Values estimated by a neural network for known or invented materials (not first-principles results)

ML-r2SCAN meta-GGA predicts that rhombohedral MgZrP2 (space group R-3m, #166) has a R at the reflectance dip of 28.9 %.

ML-r2SCAN meta-GGA gives trigonal Tb2Ti4Ge3Rh2Au3 (space group P3m1, #156) a lowest plasmon energy of 14.5 eV.